Estimates, from a fitted model

For each compound: ML-estimated band-gap energy [eV]; ML-estimated Youngs modulus [GPa]; ML-estimated highest zone-centre phonon frequency [cm⁻¹]; ML-estimated low-frequency dielectric constant
Na4V3Te9 is 0.43 23 295 15.2
Cmcm YRbHgSe3 is 2.4 43 225 14.0
Fd-3m ZnInGaS4 is 2.7 90 373 12.6
Ba₀.₀₆Sr₀.₉₄NiS₂ (#129) is 0.56 71 359 17.5
Ge12S9Sc4Se9 is 1.1 53 335 24.6
Y₀.₄₁Ba₀.₅₉CrO₃ (#62) is 1.5 220 716 19.2
Zn₂BiAsO₆ is 3.0 90 868 14.4
LiB₂.₉₇Fe₀.₀₃ is 1.6 220 1149 12.3